Estimated by a model fitted to DFT

Task: estimate the ML-r2SCAN+rVV10 result for Fm-3m CdO(100) on Fm-3m BaO(100).
Answer: interface separation energy 0.93 J m⁻²

Q: What does ML-r2SCAN+rVV10 give for TiGa3 (101)/RuB2 (001)?
A: The interface separation energy is 3.88 J m⁻².

Q: What does ML-r2SCAN+rVV10 give for HfSe2 (0001)/MgSb2O6 (001)?
A: The interface separation energy is 0.32 J m⁻².

Task: estimate the ML-r2SCAN+rVV10 result for ThNi2 (0001)/AlTi4N3 (0001).
Answer: interface separation energy 5.13 J m⁻²